compound	space group	method	remark	result
Ba2Li3MgZnCo2	P-42m	ML-r2SCAN+rVV10	-	atomisation energy per atom 2.43 eV/atom
CsLaMgTe3	Cmcm	ML-r2SCAN shifted to the HSE06 gap	-	index of refraction n for 589 nm light 2.57
tetragonal V₅Pd₄P₄	I4/m, tetragonal	ML-r2SCAN meta-GGA	-	Debye temperature θ_D 434 K
Pa-3 PdAs2(110) on P-1 In4Sn3O12(001), fit 2	-	ML-r2SCAN+rVV10 with HSE06 band edges	this method failed a lab check	φ_Bp 2.99 eV
hexagonal HoCuV	P6̄2m, hexagonal	ML-r2SCAN meta-GGA	-	reflectance (λ = 450 nm) 50.9 %
InSiTe3	P-31m	ML-HSE06, of the electrons alone, at long wavelengths	-	index of refraction 3.20
tetragonal BaRaMo₂S₄O₄	I4₁/a, tetragonal	ML-r2SCAN meta-GGA	-	cohesive energy with SOC 5.24 eV/atom
orthorhombic V₃Zn₅	Cmmm, orthorhombic	ML-r2SCAN meta-GGA	-	imaginary permittivity ε″ at 633 nm 22.6
Li2ZrBr6	R-3	ML-r2SCAN+rVV10 shifted to the HSE06 gap	-	refractive index at 589 nm (E ⊥ c) 2.08
monoclinic ScFe₂SbO₈	Cm, monoclinic	ML-r2SCAN+U	-	energy by which FM order is favored over the best competing order -59 meV per magnetic atom
Mo2Zn2Ni2InAl	P-4m2	ML-r2SCAN meta-GGA	-	min. plasma freq. 2.76 eV
rhombohedral Te₃As₄S₃	R3c, rhombohedral	ML-r2SCAN meta-GGA	-	electron effective mass along the c axis 0.61 m_e
trigonal KNaCeF₆	P3̄1c, trigonal	ML-r2SCAN meta-GGA	-	estimated minimum direct energy gap 3.44 eV
tetragonal TiRaCu₂Se₂F₂	P4mm, tetragonal	ML-r2SCAN meta-GGA	-	hole DOS mass m_dh 4.8 m_e
trigonal RhIr₅Li₆	P321, trigonal	ML-r2SCAN meta-GGA	-	imaginary part of the interband dielectric function at 0.75 eV 44.4
triclinic Na₂PuMnSiO₇	P1̄, triclinic	ML-r2SCAN+U shifted to the HSE06 gap	-	static refractive index n(0) 2.00